Surrogate-model predictions

ML-HSE06 run on GaN, F at an interstitial site paired with C at an interstitial site (Fᵢ–Cᵢ) finished: association energy (neutral pair from neutral constituents, isolated defects minus complex) = 2.79 eV
estimated HSE06 run on low quartz (SiO₂), Sc at the Si position paired with Al at the Si position (ScSi–AlSi) (remark: shallow levels aren't counted) finished: (+1/0) CTL below the CBM = 7.27 eV
surrogate HSE06 run on monoclinic HfO₂, Y at the Hf position paired with P at the O position (YHf–PO) finished: association energy (P_O⁺⁵ + Y_Hf⁻¹ -> (P_O-Y_Hf)⁺⁴, isolated defects minus complex) = 1.45 eV
ML-predicted HSE06 run on monoclinic ZrO₂, Y at the Zr position paired with Mg at the Zr position (YZr–MgZr) finished: association energy (neutral pair from neutral constituents, isolated defects minus complex) = 0.94 eV
ML-predicted HSE06 run on CdTe, Li at an interstitial site paired with Cl at the Te position (Liᵢ–Cl_Te) finished: association energy (Cl_Te⁺¹ + Liᵢ⁺¹ -> (Cl_Te-Liᵢ)⁺², isolated defects minus complex) = -0.23 eV
ML-predicted HSE06 run on 3C-SiC in F-43m, F at an interstitial site paired with Al at the Si position (Fᵢ–Al_Si) finished: association energy (E_F at midgap, isolated defects minus complex) = 0.43 eV
ML-HSE06 run on hexagonal La2O3 in P-3m1, As on La's site next to Ge on La's site finished: association energy (neutral pair from neutral constituents, isolated defects minus complex) = 0.62 eV
ML-HSE06 run on C-type Y₂O₃, Zr at the Y position paired with Sn at the Y position (ZrY–SnY) (remark: shallow levels aren't counted) finished: (-1/-2) CTL below the CBM = 0.44 eV
ML-HSE06 run on Si, vanadium at an interstitial site paired with Be at an interstitial site (remark: shallow levels aren't counted) finished: (+1/0) CTL above the VBM = 1.01 eV
ML-predicted HSE06 run on AlN, N monovacancy paired with Sb at the Al position (VN–SbAl) (remark: shallow levels aren't counted) finished: (-1/-2) CTL above the VBM = 5.06 eV
estimated HSE06 run on rutile (TiO₂), Cr at an interstitial site paired with an O monovacancy (Crᵢ–V_O) (remark: shallow levels aren't counted) finished: (+2/+1) CTL above the VBM = 2.97 eV
surrogate HSE06 run on h-BN, Cl at the N position paired with Br at the N position (ClN–BrN) finished: association energy (Br_N⁺² + Cl_N⁺² -> (Br_N-Cl_N)⁺⁴, isolated defects minus complex) = -2.46 eV
ML-HSE06 run on β-Si₃N₄, Sr at the Si position paired with antisite N on the Si sublattice (SrSi–NSi) (remark: shallow levels aren't counted) finished: (+2/+1) CTL below the CBM = 5.51 eV
surrogate HSE06 run on ordered Hf₀.₅Zr₀.₅O₂ in Pc, Cu at an interstitial site paired with an O monovacancy (Cuᵢ–V_O), long-range-ordered alloy finished: association energy (V_O⁰ + Cuᵢ⁻¹ -> (V_O-Cuᵢ)⁻¹, isolated defects minus complex) = 1.38 eV
surrogate HSE06 run on monoclinic Ga₂O₃, Ga monovacancy paired with Ag at the Ga position (VGa–AgGa) (remark: shallow levels aren't counted) finished: (+2/+1) CTL above the VBM = 0.43 eV
ML-estimated HSE06 run on α-quartz GeO₂, C at the O position paired with Be at the Ge position (CO–BeGe) (remark: shallow levels aren't counted) finished: (+3/+2) CTL above the VBM = 1.46 eV
estimated HSE06 run on alpha-Al2O3 in R-3c, Cl on O's site next to Fe on Al's site (remark: shallow levels aren't counted) finished: (+2/+1) CTL above the VBM = 0.74 eV
estimated HSE06 run on InP, Ni at an interstitial site paired with Re at the In position (Niᵢ–Re_In) finished: association energy (E_F at midgap, isolated defects minus complex) = 0.27 eV
ML-estimated HSE06 run on cassiterite (tin dioxide), substitutional Re on the Sn site next to substitutional Fe on the Sn site finished: association energy (E_F at the CBM, isolated defects minus complex) = 0.26 eV
surrogate HSE06 run on cubic diamond (C), substitutional Zr paired with substitutional Sn (ZrC–SnC) (remark: shallow levels aren't counted) finished: (+1/0) CTL above the VBM = 2.85 eV